Estimates for ideal, clean interfaces

At the estimated r2SCAN+rVV10 level, tetragonal TaO2 (110) covered by cubic NbC (100) shows an interfacial work of separation of 0.9 J/m^2. According to estimated r2SCAN+rVV10, trirutile MgSb2O6 (001) covered by cubic BaSe (100) has an interfacial work of separation of 1.8 J/m^2. According to estimated r2SCAN+rVV10, cubic HfRu (110) covered by MoSi2-type TaNi2 (001) has an interfacial work of separation of 4.6 J/m^2. According to estimated r2SCAN+rVV10, Pm-3n Mo3Si(100) on R-3c Ga2O3(10-11) (remark: this method failed a lab check: work of separation) has an interfacial work of separation of 2.6 J/m^2. At the estimated r2SCAN+rVV10 level, rhombohedral Bi2Te2S (0001) covered by cubic ZnS (111)A shows an interfacial work of separation of 0.2 J/m^2. According to estimated r2SCAN+rVV10, hexagonal Nb3Te4 (10-10) covered by cubic Cu3Au (110) has an interfacial work of separation of 1.8 J/m^2. According to estimated r2SCAN+rVV10, tetragonal Ba3In2O6 (001) covered by L12 VIr3 (100) (remark: this method failed a lab check: work of separation) has an interfacial work of separation of 1.8 J/m^2. At the estimated r2SCAN+rVV10 level, Pbcm PbO(100) on P63/mmc InSe(0001) shows an interfacial work of separation of 0.3 J/m^2. According to estimated r2SCAN+rVV10, cubic LuPd (110) covered by fcc Al (110) has an interfacial work of separation of 2.5 J/m^2. At the estimated r2SCAN+rVV10 level, tetragonal ZnF2 (101) covered by monoclinic Pt3Si (11-1) (remark: this method failed a lab check: work of separation) shows an interfacial work of separation of 1 J/m^2. At the estimated r2SCAN+rVV10 level, cubic BaZrO3 (100) covered by CrB-type TaB (001) (remark: this method failed a lab check: work of separation) shows an interfacial work of separation of 2.6 J/m^2. At the estimated r2SCAN+rVV10 level, rhombohedral Ba2NF (10-14) covered by L21 Co2FeAl (100) (remark: this method failed a lab check: work of separation) shows an interfacial work of separation of 2.2 J/m^2. At the estimated r2SCAN+rVV10 level, rock-salt LiF (100) covered by fcc Cu (110) (remark: this method failed a lab check: work of separation) shows an interfacial work of separation of 0.5 J/m^2. At the estimated r2SCAN+rVV10 level, orthorhombic Au2O3 (110) covered by orthorhombic PtGe2 (110) (remark: this method failed a lab check: work of separation) shows an interfacial work of separation of 3.9 J/m^2. At the estimated r2SCAN+rVV10 level, cubic SrTl (110) covered by NaTl-type LiGa (100) shows an interfacial work of separation of 1.3 J/m^2. According to estimated r2SCAN+rVV10, orthorhombic SiS2 (010) covered by orthorhombic SrNbO3 (100) (remark: this method failed a lab check: work of separation) has an interfacial work of separation of 0.9 J/m^2.